- tetragonal MnCrPO6 (space group P4_2nm): ML-r2SCAN+U and HSE06 electronic permittivity 5.72
- monoclinic Ca2LaGaSnPd4 (space group C2/m): ML-r²SCAN bulk modulus 76 GPa
- amorphous Sb74Al16Ti10 oxynitride with 37% N: ML-r²SCAN (remark: a learned potential made the glass) formation energy -1.40 eV/atom
- monoclinic Au3InO6 (space group C2/m), interstitial oxygen, in the growth that favours it most: ML-r2SCAN with HSE06 band edges (remark: further charges may be stable) formation energy with Fermi level in mid gap 1.89 eV